| compound | symmetry | theory | result |
|---|---|---|---|
| W₃Ta₂Ba₈O₂₂ | Pbcn, #60 | ML-r2SCAN+rVV10 | elastic constant C44 44.1 GPa |
| BiCu₁₀La | Pmmm, #47 | ML-r2SCAN | estimated fundamental gap including spin–orbit effects 0.00 eV |
| C₁₂H₃₀Cl₃CoSe₆ | R3̄, #148 | ML-HSE06 | estimated smallest direct band-gap energy Eg,dir 2.85 eV |
| Ga₃IrCo₂Mo₃ | P6̄2m, #189 | ML-r2SCAN | atomisation energy per atom 4.76 eV atom⁻¹ |